Estimated by a model fitted to DFT

| formula | method | remark | ideal work of separation [J/m^2] |
|---|---|---|---|
| P-3m1 Ti2O(0001) on P-3m1 SrZn2As2(10-11) | surrogate r2SCAN+rVV10 | this method failed a lab check: work of separation | 1.9 |
| P-3m1 AgScSe2(0001) on Pmn21 Ag3PS4(010) | surrogate r2SCAN+rVV10 | - | 0.8 |
| Ir(111)/BaZrO3(100) interface | surrogate r2SCAN+rVV10 | this method failed a lab check: work of separation | 1.5 |
| β-W(100)/VTc(111) interface | surrogate r2SCAN+rVV10 | - | 6 |
| Sr3SnO(100)/Ni3Si(110) interface | surrogate r2SCAN+rVV10 | - | 2.5 |
| Pm-3n Cr3Si(110) on I-42d AgGaTe2(110) | surrogate r2SCAN+rVV10 | this method failed a lab check: work of separation | 3.2 |
| TaN(10-10) (P-6m2)/Li2AgSb(100) interface | surrogate r2SCAN+rVV10 | this method failed a lab check: work of separation | 1.4 |
| Pm-3m HfRu(100) on P63/mcm Nb5N6(10-10) | surrogate r2SCAN+rVV10 | - | 4.1 |
| Na(110) on ZrSi2(001) (C49 structure) | surrogate r2SCAN+rVV10 | this method has passed no lab check, and failed one on pairs that react | 1.1 |
| HoTl(111)/TaAs2(20-1) interface | surrogate r2SCAN+rVV10 | - | 2.3 |
| PbTe(110)/IrSb3(110) interface | surrogate r2SCAN+rVV10 | - | 1 |
| I41/a CaWO4(001) on R-3c Ga2O3(01-12) | surrogate r2SCAN+rVV10 | - | 1.7 |
| I41/amd YSi2(001) on Pm-3m KMgF3(100) | surrogate r2SCAN+rVV10 | this method failed a lab check: work of separation | 0.5 |
| Fm-3m GeTe(110) on R-3 Ba2BiSbO6(11-20) | surrogate r2SCAN+rVV10 | - | 0.6 |
| MoP(10-11)/BaPdS2(110) interface | surrogate r2SCAN+rVV10 | this method failed a lab check: work of separation | 1.7 |
| VIr3(100)/tetragonal ZrO2(100) interface | surrogate r2SCAN+rVV10 | this method failed a lab check: work of separation | 2.4 |